Surrogate-model predictions

2H-MoS2 [#194], (Mg_Mo–O_i) defect complex
functional: ML-predicted HSE06 hybrid DFT
binding energy Eb for Mg_Mo^{3-} + O_i^{0} -> (Mg_Mo–O_i)^{3-} (positive means attraction): 0.15 eV

4H-SiC [P63mc], Ga on Si's site next to interstitial vanadium (V, which isn't a vacancy)
functional: surrogate HSE06 hybrid DFT
binding energy Eb for Ga_Si^{1-} + vanadium_i^{2+} -> (Ga_Si–vanadium_i)^{1+} (positive means attraction): 1.36 eV

monoclinic ZrO2, (Al_Zr–O_i) defect complex
functional: surrogate HSE06 hybrid DFT
binding energy Eb for Al_Zr^{1-} + O_i^{2+} -> (Al_Zr–O_i)^{1+} (positive means attraction): 1.58 eV

HfSiO4 [I41/amd], B on Si's site next to Mo on Si's site
functional: ML-predicted HSE06 hybrid DFT
binding energy Eb for B_Si^{1-} + Mo_Si^{2-} -> (B_Si–Mo_Si)^{3-} (positive means attraction): -0.33 eV

beta-Ga2O3, (Mo_Ga–Sb_Ga) defect complex
functional: ML-estimated HSE06 hybrid DFT
binding energy Eb for Mo_Ga^{3+} + Sb_Ga^{2+} -> (Mo_Ga–Sb_Ga)^{5+} (positive means attraction): -1.95 eV

α-quartz SiO2 [#154], (Ba_Si–P_O) defect complex
functional: ML-predicted HSE06 hybrid DFT
binding energy Eb for Ba_Si^{1+} + P_O^{1+} -> (Ba_Si–P_O)^{2+} (positive means attraction): 6.27 eV

Si, (Sr_Si–Si_i) defect complex
functional: estimated HSE06 hybrid DFT
binding energy Eb for Sr_Si^{0} + Si_i^{1+} -> (Sr_Si–Si_i)^{1+} (positive means attraction): 2.63 eV

aluminum nitride AlN, (Mn_Al–V_N) defect complex
functional: surrogate HSE06 hybrid DFT
binding energy Eb for neutral defects (positive means attraction): 3.46 eV

zinc oxide ZnO, (Hf_Zn–Si_Zn) defect complex
functional: surrogate HSE06 hybrid DFT
binding energy Eb for Hf_Zn^{2+} + Si_Zn^{2+} -> (Hf_Zn–Si_Zn)^{4+} (positive means attraction): -1.67 eV

m-HfO2, (Be_i–N_i) defect complex
functional: ML-HSE06 hybrid DFT
binding energy Eb for Be_i^{2+} + N_i^{1+} -> (Be_i–N_i)^{3+} (positive means attraction): -0.05 eV

bixbyite In2O3, (Cl_O–Te_O) defect complex
functional: ML-HSE06 hybrid DFT
binding energy Eb for Cl_O^{1+} + Te_O^{2+} -> (Cl_O–Te_O)^{3+} (positive means attraction): -0.26 eV

gallium nitride GaN, (P_N–O_i) defect complex
functional: ML-predicted HSE06 hybrid DFT
binding energy Eb for neutral defects (positive means attraction): 0.3 eV

Ge, (Bi_Ge–Li_i) defect complex
functional: surrogate HSE06 hybrid DFT
binding energy Eb for neutral defects (positive means attraction): 0.06 eV

antiferrodistortive SrTiO3, (Lu_Ti–Zr_Sr) defect complex
functional: estimated HSE06 hybrid DFT
binding energy Eb for neutral defects (positive means attraction): 3.14 eV

InGaZnO4 [P2/m], Be on Zn's site next to a vacancy of Zn, an ordered alloy
functional: estimated HSE06 hybrid DFT
binding energy Eb for Be_Zn^{0} + V_Zn^{1-} -> (Be_Zn–V_Zn)^{1-} (positive means attraction): 0.4 eV

β-Si3N4 [P63/m], Sn on Si's site next to interstitial Si
functional: surrogate HSE06 hybrid DFT
binding energy Eb for Sn_Si^{0} + Si_i^{2+} -> (Sn_Si–Si_i)^{2+} (positive means attraction): 0.27 eV

C [#227], N interstitial neighboring the vanadium interstitial
functional: surrogate HSE06 hybrid DFT
binding energy Eb for N_i^{1-} + vanadium_i^{1+} -> (N_i–vanadium_i)^{0} (positive means attraction): 4.3 eV

theta-Al2O3, (P_O–Be_i) defect complex
functional: ML-HSE06 hybrid DFT
binding energy Eb for P_O^{1-} + Be_i^{2+} -> (P_O–Be_i)^{1+} (positive means attraction): 2.14 eV

ordered Hf0.5Zr0.5O2 [#7], (B_Zr–Fe_i) defect complex, chemically ordered alloy
functional: estimated HSE06 hybrid DFT
binding energy Eb for B_Zr^{2-} + Fe_i^{2-} -> (B_Zr–Fe_i)^{4-} (positive means attraction): 1.1 eV

zinc-blende Si0.5Ge0.5, (Pd_Ge–O_i) defect complex, chemically ordered alloy
functional: estimated HSE06 hybrid DFT
binding energy Eb for Fermi level at the valence band maximum (positive means attraction): 0.47 eV

hexagonal La2O3 [#164], (Te_O–Cr_i) defect complex
functional: estimated HSE06 hybrid DFT
binding energy Eb for Te_O^{2+} + Cr_i^{2+} -> (Te_O–Cr_i)^{4+} (positive means attraction): 0.35 eV

hexagonal BN, (Be_B–O_i) defect complex
functional: estimated HSE06 hybrid DFT
binding energy Eb for Be_B^{1-} + O_i^{0} -> (Be_B–O_i)^{1-} (positive means attraction): 0.69 eV

gallium phosphide GaP, (F_P–Te_P) defect complex
functional: estimated HSE06 hybrid DFT
binding energy Eb for F_P^{0} + Te_P^{1+} -> (F_P–Te_P)^{1+} (positive means attraction): 0.71 eV